Values estimated by a neural network for materials that may not exist (not simulated directly)

crystal & space group & case & method & remark & result \\
\hline
NaLi2CrF6 & R3 & - & ML-r²SCAN+U & - & electron mass (in the ab plane) 17.6 m_e \\
amorphous Y50As24S26 & - & - & ML-r²SCAN+rVV10 & a learned potential made the glass & mean coordination 7.2 \\
Mg2CGeO6 & R3 & - & ML-r²SCAN & - & largest longitudinal d 2.8 pC/N \\
V2Mo2C3 & I4/mmm & - & ML-r²SCAN & - & largest spin moment within a sphere 0.47 μB \\
Mg4V3PtO12 & P-1 & - & ML-r²SCAN+U shifted to the HSE06 gap & - & refractive index at 589 nm 2.64 \\
TlCuZr2F11 & P-1 & - & ML-r²SCAN & - & elastic constant (C12) 17 GPa \\
Ba3PtCo10O20 & C2/m & - & ML-r²SCAN & - & predicted least direct gap slope with log volume -0.20 eV \\
Au3NbTe4 & P-43m & - & ML-HSE06 & - & predicted least direct gap 1.83 eV \\
TiZnN2O8 & P21 & - & ML-r²SCAN+rVV10 & - & volume 12.1 Å³/atom \\
Sn5MoRh6 & Immm & - & ML-r²SCAN & - & rms Fermi velocity 3.42 ×10⁵ m/s \\
CrTeSe3 & Pnma & calculated at 300 K & ML-r²SCAN & - & heat capacity weighted anharmonic linewidth percent of frequency 1.44 \\
LaAu4Sn & F-43m & - & ML-r²SCAN & - & interband ε2 (1.5 eV) 40.1 \\